Surrogate-model predictions

At the ML-r²SCAN+rVV10 level, 4H SiC(11-20) on a CaMoO<sub>4</sub>(001) [I4<sub>1</sub>/a] substrate shows an ideal work of separation (W<sub>sep</sub>) of 2.31 J m-2.
At the ML-r²SCAN+rVV10 level, NiB(010) [Cmcm] on an AlNbO<sub>4</sub>(110) [C2/m] substrate (remark: this method failed a lab check: work of separation) shows an ideal work of separation (W<sub>sep</sub>) of 0.81 J m-2.
According to ML-r²SCAN+rVV10, Rh(001) on WO3(010) (monoclinic tungsten trioxide structure) (remark: this method failed a lab check: a work of adhesion's change between two substrates) has a separation work of 0.94 J m-2.
At the ML-r²SCAN+rVV10 level, Cs(100) [Im-3m] on a SrSe(100) [Fm-3m] substrate (remark: this method failed a lab check: work of separation) shows an ideal work of separation (W<sub>sep</sub>) of 0.24 J m-2.
At the ML-r²SCAN+rVV10 level, Pm-3m ScPd3(110) on Pm-3m CoAl(110) shows an ideal work of separation (W<sub>sep</sub>) of 3.95 J m-2.
At the ML-r²SCAN+rVV10 level, YPd<sub>3</sub>(100) [Pm-3m] on a RbHoS<sub>2</sub>(0001) [R-3m] substrate (remark: this method failed a lab check: work of separation) shows an ideal work of separation (W<sub>sep</sub>) of 0.41 J m-2.
At the ML-r²SCAN+rVV10 level, MgTe(10-10) [P6<sub>3</sub>mc] on a SrCaGe(100) [Pnma] substrate shows an ideal work of separation (W<sub>sep</sub>) of 0.83 J m-2.
According to ML-r²SCAN+rVV10, WSi<sub>2</sub>(001) [I4/mmm] on a WSe<sub>2</sub>(0001) [P6<sub>3</sub>/mmc] substrate (remark: this method failed a lab check: work of separation) has an ideal work of separation (W<sub>sep</sub>) of 0.51 J m-2.